| crystal | functional | remark | electron barrier [eV] |
|---|---|---|---|
| Cu(100)/1L InSe junction | ML-r2SCAN+rVV10 with HSE06 band edges | this method failed a lab check | 0.23 |
| Mg(0001)/1L PdSe₂ junction | ML-r2SCAN+rVV10 with HSE06 band edges | this method failed a lab check | 0.91 |
| WSi₂(110)/1L MoSe₂ junction | ML-r2SCAN+rVV10 with HSE06 band edges | this method failed a lab check | 0.60 |
| MoSi₂(110)/1L PdSe₂ junction | ML-r2SCAN+rVV10 with HSE06 band edges | this method failed a lab check | 0.82 |
| AuIn₂(111)/1L MoTe₂ junction | ML-r2SCAN+rVV10 with HSE06 band edges | this method failed a lab check | 0.53 |
| Ag(110)/1L ZrS₃ junction | ML-r2SCAN+rVV10 with HSE06 band edges | this method failed a lab check | 0.05 |
| monolayer GeS on Ta(100) | ML-r2SCAN+rVV10 with HSE06 band edges | this method failed a lab check | 1.16 |
| HfSiS/1L PtTe₂ junction | ML-r2SCAN+rVV10 with HSE06 band edges | this method failed a lab check | 0.82 |
| PdBi₂/1L SnS₂ junction | ML-r2SCAN+rVV10 with HSE06 band edges | this method failed a lab check | 0.17 |
| TiN(100)/1L MoSSe (S side down) junction | ML-r2SCAN+rVV10 with HSE06 band edges | this method failed a lab check | 0.14 |
| monolayer ZrSe2 on Co(0001) | ML-r2SCAN+rVV10 with HSE06 band edges | this method failed a lab check | 0.27 |
| Ti₃C₂Cl₂/1L ZrSe₃ junction | ML-r2SCAN+rVV10 with HSE06 band edges | this method failed a lab check | 0.40 |
| monolayer MoSSe (Se side down) on Y(10-10) | ML-r2SCAN+rVV10 with HSE06 band edges | this method failed a lab check | 0.72 |
| Mg(101̄0)/1L PtTe₂ junction | ML-r2SCAN+rVV10 with HSE06 band edges | this method failed a lab check | 0.81 |
| Cr(100)/1L PtS₂ junction | ML-r2SCAN+rVV10 with HSE06 band edges | this method failed a lab check | 1.89 |
| Fe(110)/1L GaS junction | ML-r2SCAN+rVV10 with HSE06 band edges | this method failed a lab check | 0.74 |
| TiTe₂/1L ZrS₃ junction | ML-r2SCAN+rVV10 with HSE06 band edges | this method failed a lab check | 0.34 |
| Cu(111)/1L TiS₃ junction | ML-r2SCAN+rVV10 with HSE06 band edges | this method failed a lab check | 0.19 |
| TaN(110)/1L SnSe₂ junction | ML-r2SCAN+rVV10 with HSE06 band edges | this method failed a lab check | 0.22 |
| monolayer PbI2 on TiC(100) | ML-r2SCAN+rVV10 with HSE06 band edges | this method failed a lab check | 0.29 |
| V(110)/1L MoSSe (Se side down) junction | ML-r2SCAN+rVV10 with HSE06 band edges | this method failed a lab check | 0.97 |
| IrO₂(110)/1L InSe junction | ML-r2SCAN+rVV10 with HSE06 band edges | this method failed a lab check | 0.96 |
| TiSe₂/1L SnO junction | ML-r2SCAN+rVV10 with HSE06 band edges | this method failed a lab check | 3.02 |
| In(001)/1L WSSe (Se side down) junction | ML-r2SCAN+rVV10 with HSE06 band edges | this method failed a lab check | 0.84 |
| TaSe₂/1L ZrNCl junction | ML-r2SCAN+rVV10 with HSE06 band edges | this method failed a lab check | 0.99 |
| Ti₂CCl₂/1L WSi₂N₄ junction | ML-r2SCAN+rVV10 with HSE06 band edges | this method failed a lab check | 2.00 |
| monolayer WSSe (Se side down) on Rh(100) | ML-r2SCAN+rVV10 with HSE06 band edges | this method failed a lab check | 1.11 |
| Co(0001)/1L Sb₂Te₃ junction | ML-r2SCAN+rVV10 with HSE06 band edges | this method failed a lab check | -0.35 |
| Ag(111)/1L ZrNCl junction | ML-r2SCAN+rVV10 with HSE06 band edges | this method failed a lab check | 0.12 |
| monolayer InSe on TiC(100) | ML-r2SCAN+rVV10 with HSE06 band edges | this method failed a lab check | 0.49 |
| monolayer BiOI on Zn(10-10) | ML-r2SCAN+rVV10 with HSE06 band edges | this method failed a lab check | -0.32 |
| Mo(111)/1L MoTe₂ junction | ML-r2SCAN+rVV10 with HSE06 band edges | this method failed a lab check | 0.63 |